Neural-network predictions for materials that may not exist:

According to ML-r²SCAN+rVV10 with HSE06 band edges, Fm-3m CoSi2(110) on P4/nmm WO3(001) (remark: this method failed a lab check) has an electron barrier of -0.76 eV. At the ML-r²SCAN+rVV10 with HSE06 band edges level, a monoclinic Pt$_{3}$Si(11$\bar{1}$)/cubic MgTe$_{2}$(100) Schottky contact (remark: this method failed a lab check) shows an electron barrier of 1.21 eV.